A fitted model's guesses for known or invented materials (not simulated directly).

When P-3m1 Li2CeN2(0001) on R-3m RbLaSe2(0001) is calculated with ML-r²SCAN+rVV10 with HSE06 band edges, the valence offset (film less substrate) is 0.14 eV.
When SrF2 (111) [Fm-3m] on RbNdO2 (0001) [R-3m] is calculated with ML-r²SCAN+rVV10 with HSE06 band edges (remark: 4f levels left out), the valence offset (film less substrate) is -6.82 eV.
When P21/c Ba3P14(011) on P63/mmc MoTe2(0001) is calculated with ML-r²SCAN+rVV10 with HSE06 band edges, the valence offset (film less substrate) is -0.41 eV.
When Rb2CaH4 (001) [I4/mmm] on Ga2O3 (100) [C2/m] is calculated with ML-r²SCAN+rVV10 with HSE06 band edges, the valence offset (film less substrate) is 1.22 eV.
When MgCN2 (01-12) [R-3m] on NdAlO3 (10-14) [R-3c], lattice match 2 is calculated with ML-r²SCAN+rVV10 with HSE06 band edges (remark: 4f levels left out), the valence offset (film less substrate) is 1.19 eV.
We ran ML-r²SCAN+rVV10 with HSE06 band edges on P-4m2 AlInAs2(001) [zincblende (100)] on R-3m RbTmS2(10-14) (remark: 4f levels left out) and found that its valence offset (film less substrate) is 1.50 eV.
When Li3N (10-10) [P6/mmm] on WSe2 (0001) [P6_3/mmc] is calculated with ML-r²SCAN+rVV10 with HSE06 band edges, the valence offset (film less substrate) is 0.67 eV.
We ran ML-r²SCAN+rVV10 with HSE06 band edges on BaF2 (110) [Fm-3m] on SrHfO3 (010) [Pnma] and found that its valence offset (film less substrate) is -2.86 eV.